{"compound": "Al₃Hf electrode on amorphous HfO₂", "method": "ML-r²SCAN", "remark": "a learned potential made the glass", "work per unit area to separate the interface without relaxation [J/m^2]": 2.07}
{"compound": "amorphous N90Fe6Si4", "method": "ML-r²SCAN", "remark": "a learned potential made the glass", "formation energy per atom [eV per atom]": -0.31}